These calculated values have been blurred a little, so none is exact

When lithium replacing aluminum complexed with oxygen replacing nitrogen (Li_Al–O_N) in wurtzite AlN in P63mc is calculated with approximate DFT-HSE06, the binding energy (positive if they attract) (between neutral defects) is 5.81 eV. We ran approximate DFT-HSE06 on gallium at a substitutional site complexed with gallium at a substitutional site (Ga_Si–Ga_Si) in Si-I and found that its binding energy (positive if they attract) (Fermi level at the valence band's top) is 0.81 eV. We ran approximate DFT-HSE06 on aluminum replacing gallium complexed with tin replacing gallium (Al_Ga–Sn_Ga) in beta-Ga2O3 in C2/m and found that its binding energy (positive if they attract) (Al_Ga(0) + Sn_Ga(+1) → Al_Ga–Sn_Ga(+1)) is 0.31 eV. When C on O's site next to interstitial H in bixbyite In2O3 in Ia-3 is calculated with approximate DFT-HSE06, the binding energy (positive if they attract) (C_O(+2) + H_i(+1) + 4 e⁻ → C_O–H_i(-1)) is 1.19 eV. We ran approximate DFT-HSE06 on Al on Hf's site next to Mg on Hf's site in HfZrO4 in Pc (an ordered alloy) and found that its binding energy (positive if they attract) (Al_Hf(-1) + Mg_Hf(-2) → Al_Hf–Mg_Hf(-3)) is 0.24 eV. When aluminum replacing silicon complexed with carbon replacing nitrogen (Al_Si–C_N) in Si2N2O in Cmc21 is calculated with approximate DFT-HSE06 (remark: the host may rearrange around Al_Si–C_N(+2)), the binding energy (positive if they attract) (Al_Si(+1) + C_N(+1) → Al_Si–C_N(+2)) is 2.03 eV. We ran approximate DFT-HSE06 on zinc replacing copper complexed with zinc replacing copper (Zn_Cu–Zn_Cu) in Cu2O in Pn-3m (remark: the host may rearrange around Zn_Cu–Zn_Cu(-1)) and found that its binding energy (positive if they attract) (Fermi level at the conduction band's bottom) is 0.69 eV. When silicon replacing yttrium complexed with an oxygen monovacancy (Si_Y–V_O) in cubic Y2O3 in Ia-3 is calculated with approximate DFT-HSE06, the binding energy (positive if they attract) (Fermi level at mid-gap) is 0.94 eV. We ran approximate DFT-HSE06 on iron replacing gallium complexed with interstitial beryllium (Fe_Ga–Be_i) in wurtzite GaN in P63mc and found that its binding energy (positive if they attract) (between neutral defects) is 2.42 eV. When carbon replacing oxygen complexed with calcium replacing zirconium (C_O–Ca_Zr) in monoclinic ZrO2 is calculated with approximate DFT-HSE06, the binding energy (positive if they attract) (C_O(-2) + Ca_Zr(-2) → C_O–Ca_Zr(-4)) is -1.99 eV. We ran approximate DFT-HSE06 on tin replacing hafnium complexed with yttrium replacing hafnium (Sn_Hf–Y_Hf) in baddeleyite-type HfO2 and found that its binding energy (positive if they attract) (Sn_Hf(0) + Y_Hf(-1) → Sn_Hf–Y_Hf(-1)) is 0.45 eV. We ran approximate DFT-HSE06 on gallium replacing aluminum complexed with an aluminum monovacancy (Ga_Al–V_Al) in theta-Al2O3 and found that its binding energy (positive if they attract) (Ga_Al(0) + v_Al(-1) → Ga_Al–v_Al(-1)) is 0.29 eV. We ran approximate DFT-HSE06 on O on N's site next to Si on B's site in h-BN in P63/mmc and found that its binding energy (positive if they attract) (O_N(+1) + Si_B(+1) → O_N–Si_B(+2)) is -0.55 eV. We ran approximate DFT-HSE06 on F on O's site next to Si on La's site in hexagonal La2O3 in P-3m1 (remark: a level of F_O(0) may be missing) and found that its binding energy (positive if they attract) (between neutral defects) is 0.69 eV. We ran approximate DFT-HSE06 on silicon replacing indium complexed with a gallium monovacancy (Si_In–V_Ga) in CuAu-type InGaAs2 (ordered arrangement of the alloy atoms) (remark: Si_In–v_Ga can rearrange into a lower defect; v_Ga can rearrange into a lower defect) and found that its binding energy (positive if they attract) (Si_In(+1) + v_Ga(-2) → Si_In–v_Ga(-1)) is 0.46 eV. We ran approximate DFT-HSE06 on F on O's site next to a vacancy of Si in α-quartz SiO2 in P3221 and found that its binding energy (positive if they attract) (F_O(+1) + v_Si(-1) → F_O–v_Si(0)) is 5.35 eV. When aluminum replacing tin complexed with an oxygen monovacancy (Al_Sn–V_O) in rutile SnO2 in P42/mnm is calculated with approximate DFT-HSE06, the binding energy (positive if they attract) (Al_Sn(0) + v_O(+2) → Al_Sn–v_O(+2)) is 0.76 eV. We ran approximate DFT-HSE06 on fluorine replacing sulfur complexed with tantalum replacing molybdenum (F_S–Ta_Mo) in 2H-MoS2 in P63/mmc and found that its binding energy (positive if they attract) (F_S(+1) + Ta_Mo(-1) → F_S–Ta_Mo(0)) is 1.04 eV. When nitrogen replacing arsenic complexed with silicon replacing gallium (N_As–Si_Ga) in cubic GaAs is calculated with approximate DFT-HSE06, the binding energy (positive if they attract) (N_As(0) + Si_Ga(+1) + 2 e⁻ → N_As–Si_Ga(-1)) is 0.42 eV. When Ag on Zn's site next to a vacancy of O in wurtzite ZnO in P63mc is calculated with approximate DFT-HSE06, the binding energy (positive if they attract) (Fermi level at the conduction band's bottom) is 1.54 eV. When As on Si's site next to O on C's site in 4H-SiC in P63mc is calculated with approximate DFT-HSE06, the binding energy (positive if they attract) (As_Si(+1) + O_C(+2) → As_Si–O_C(+3)) is -1.66 eV. We ran approximate DFT-HSE06 on fluorine replacing oxygen complexed with fluorine replacing oxygen (F_O–F_O) in MgO in Fm-3m and found that its binding energy (positive if they attract) (between neutral defects) is 0.86 eV. When carbon replacing sulfur complexed with tantalum replacing tungsten (C_S–Ta_W) in 2H-WS2 is calculated with approximate DFT-HSE06, the binding energy (positive if they attract) (C_S(0) + Ta_W(-1) → C_S–Ta_W(-1)) is 0.14 eV.